Provenance: each value below was estimated by a machine-learned model emulating the named method, and none was calculated or measured. Some random noise has been added.

The surrogate r²SCAN result for the work of separation (relaxed, with the impurity staying on whichever surface gives the lower energy) of a film of ruthenium aluminide (110) on ζ-Fe2N-type dimolybdenum carbide (111) with 10.9 O atoms per square nanometre at the interface (remark: not checked against measurements) is 1.4 J m⁻².
Surrogate r²SCAN+rVV10 predicts the relaxed adhesion energy (work per area to split the interface, minimized over which surface keeps the impurity) for molybdenum(110) bonded to Hf-ended orthorhombic perovskite-type strontium hafnate (101) with H at an areal density of 3.0 nm^-2 in between (remark: this method failed a lab check: a work of adhesion's change between two substrates) to be about 1.6 J m⁻².
Method: surrogate r²SCAN; property: interfacial work of separation (both surfaces relaxed, impurity retained by the one that binds it more strongly); structure: cobalt(0001) in contact with pseudobrookite-type tantalum(V) nitride (011) across an interface containing H at 0.57 monolayer coverage (remark: not checked against measurements); value: about 1.0 J m⁻².
Question: For the vanadium(110)-on-V-ended 211 MAX-type vanadium aluminum carbide (0001) interface carrying Cl impurities at 1.3e15 cm⁻² (remark: not checked against measurements), what is the separation energy per unit area (after relaxation, impurity kept on the side that minimizes the energy) in surrogate r²SCAN? Answer: 2.1 J m⁻².
The surrogate r²SCAN functional places the relaxed work of adhesion for antimony(0001) on rock salt-type sodium chloride (001) with Cl at 8.9 atoms per nm² where the two meet (remark: not checked against measurements) at 0.2 J m⁻².
The short answer is that the surrogate r²SCAN+rVV10 relaxed work of adhesion for the palladium(001)/C-ended tungsten carbide-type tungsten carbide (0001) stack with 8.0 atoms/nm² of O between the layers (remark: this method has passed no lab check, and failed one on pairs that react) is 1.29 J m⁻².
Note that the surrogate r²SCAN+rVV10 relaxed work of separation (impurity left on the energetically preferred surface) for C-ended tungsten carbide-type tungsten carbide (0001) coated with palladium(111), with 1.3e15 C atoms per square centimetre at the boundary (remark: this method has passed no lab check, and failed one on pairs that react) is 3.2 J m⁻².
Here the impurity-modified work of separation for CuAu(101) on molybdenum disilicide-type tungsten disilicide (101) with 12.0 atoms/nm² of S where the two meet (remark: this method has passed no lab check, and failed one on pairs that react) is given by surrogate r²SCAN+rVV10 as about 1.0 J m⁻².
Here the relaxed separation energy per unit area for the ruthenium(0001)-on-spinel-type magnesium gallate (001) interface carrying 13.0 atoms/nm² of H (remark: not checked against measurements) is given by surrogate r²SCAN as 0.3 J m⁻².
For reference, the surrogate r²SCAN relaxed adhesion energy (work per area to split the interface, minimized over which surface keeps the impurity) for Hf-ended orthorhombic perovskite-type strontium hafnate (101) covered first with H at 0.56 monolayer coverage and then with tungsten(110) (remark: not checked against measurements) is 0.95 J m⁻².
According to surrogate r²SCAN+rVV10, the relaxed separation work for platinum(001)/orthorhombic perovskite-type strontium hafnate (001) with 7.4 atoms of B per square nanometre between film and substrate (remark: this method failed a lab check: a work of adhesion's change between two substrates) equals 2.3 J m⁻².
